Surrogate-model predictions

o-HfO2 (space group Pca21), N_i interstitial beside an extra, interstitial lithium atom
functional: estimated HSE06
charge-neutral pair binding energy: 3.48 eV

θ-Al2O3, B occupying one Al site directly beside interstitial Fe
functional: estimated HSE06
binding energy, neutral complex from neutral partners: 0.73 eV

α-GaN, 1NN complex of a vacant N site with a single Si atom replacing Ga
functional: surrogate HSE06
energy released by the reaction Si_Ga(+1) + v_N(0) → Si_Ga–v_N(+1): -0.27 eV

alpha-quartz SiO2, Br on O's site next to F on O's site
functional: estimated HSE06
binding energy (positive if they attract) (Fermi level at mid-gap): -0.05 eV

3C-SiC, Bi on Si's site next to Cl on C's site
functional: ML-estimated HSE06
binding energy in the neutral charge state: 0.63 eV

crystalline InGaZnO4, with Ga and Zn ordered in rows, nearest-neighbor pair of a missing In atom and substitutional Si on the Ga sublattice
functional: estimated HSE06
association energy for Si_Ga(+1) + v_In(0) + h⁺ → Si_Ga–v_In(+2): 0.29 eV

HfZrO4 (space group Pc), one Cu atom in an interstitial position as a nearest neighbour of Ca on the Zr sublattice, an ordered alloy
functional: estimated HSE06
pair binding energy at total charge 0: 0.99 eV

rhombohedral LaAlO3 (space group R-3c), Y-on-La substitution immediately neighbouring a single K atom replacing Al
functional: ML-estimated HSE06
energy released by the reaction K_Al(0) + Y_La(0) → K_Al–Y_La(0): 0.48 eV

quartz-type GeO2, Si in place of one Ge atom beside Al on the Ge site
functional: estimated HSE06
binding energy for all-neutral constituents: 0.17 eV